YSeI (Pnma) by ML-DFT-HSE06 -> electronic permittivity 4.93
InBi2TlLi8O12 (P2) by ML-DFT-HSE06 -> electronic permittivity 4.07
MgTl6O4 (P6_3mc) by ML-DFT-r2SCAN -> electronic permittivity 8.3
AgScTe2 (P31m) by ML-r²SCAN and r²SCAN+rVV10 -> electronic permittivity 11.1
Lu2CoS2O14Mo2 (P-1) by ML-r²SCAN+U and HSE06 -> electronic permittivity 3.49
V4CoNiO12 (R-3c) by ML-DFT-HSE06 -> electronic permittivity 4.21
Ga14Ca12O33 (P-3m1) by ML-DFT-r2SCAN -> electronic permittivity 3.20
Bi3Ga5SnO14 (R3c) by ML-DFT-r2SCAN -> electronic permittivity 4.70
CdAg2SiTe3Se (Cm) by ML-r²SCAN and r²SCAN+rVV10 -> electronic permittivity 8.8
Sn2HfO4 (P4_2/mbc) by ML-DFT-r2SCAN -> electronic permittivity 5.19
CrGeO5 (P4/n) by ML-DFT-r2SCAN -> electronic permittivity by r2SCAN 4.51
Sr4TeSeO2 (C2/c) by ML-DFT-r2SCAN -> electronic permittivity by r2SCAN 4.47
VSe2O6 (P2_1/c) by ML-r²SCAN+U and HSE06 -> electronic permittivity 4.26
CdAgNaI4 (C2/m) by ML-DFT-r2SCAN -> electronic permittivity 3.97
FeRhTeO6 (P42nm) by ML-r²SCAN+U and HSE06 -> electronic permittivity 5.63
Sr2Zn6Si5Pb3N16 (Pmn2_1) by ML-DFT-r2SCAN -> electronic permittivity 6.25
NaGa3S5 (Pbam) by ML-DFT-r2SCAN -> electronic permittivity 4.83
lithium metaantimonate (LiSbO3) (Pnna) by ML-DFT-r2SCAN -> electronic permittivity by r2SCAN 3.52
Ca2SiSn2O8 (C2/m) by ML-DFT-HSE06 -> electronic permittivity 3.16
Dy2O2CN2 (P-3m1) by ML-DFT-HSE06 -> electronic permittivity 3.66
BaUP2S8 (P42/mbc) by ML-DFT-r2SCAN -> electronic permittivity 4.98
Cs2AgVSe4 (Fddd) by ML-DFT-r2SCAN -> electronic permittivity by r2SCAN 4.71
ZrAg2S3 (C2/m) by ML-HSE06, on the structure from r²SCAN -> electronic permittivity in HSE06 7.54
SnBaRb2Te4 (P2_1/c) by ML-r²SCAN and r²SCAN+rVV10 -> electronic permittivity 5.23